Learned estimates of DFT results for materials that may not exist (not calculations)

ML-r2SCAN+rVV10 gives a film of tetragonal HgCdTe₂(001) [zincblende (100)] on orthorhombic CaSO₄(010) a minimum interfacial distance of 2.9 angstrom.